Machine-learning estimates (not calculations)

ML-DFT (r2SCAN) predicts that ordered Cd2GaAgSe2.5S1.5 in P2, monoclinic (absolute temperature 300 K) has a Λ_median of heat-carrying phonons of 36.2 nm.
ML-DFT (r2SCAN) gives ordered Sr1.2Ca1.8InAs3 in C2/m, monoclinic (absolute temperature 300 K) a Λ_median of heat-carrying phonons of 19.1 nm.